Neural-network predictions for materials that may not exist (not first-principles results).

ML-DFT (r2SCAN) gives Nb6Ge3MoPt11 in P-1 a resistivity times mean free path along worst axis of 30 ×10⁻¹⁶ Ω m².
ML-DFT (r2SCAN) gives MoCo₂ZnBe₃La₂ in I4/mmm, tetragonal a resistivity times mean free path along worst axis of 39 ×10⁻¹⁶ Ω m².
ML-DFT (r2SCAN) predicts that Mg₃PtSb₃Sn₂ in P6̄2m, hexagonal has a resistivity times mean free path along worst axis of 27 ×10⁻¹⁶ Ω m².
ML-DFT (r2SCAN) predicts that ordered SrPtGa₀.₅In₀.₅ in Ibam, orthorhombic has a resistivity times mean free path along worst axis of 51 ×10⁻¹⁶ Ω m².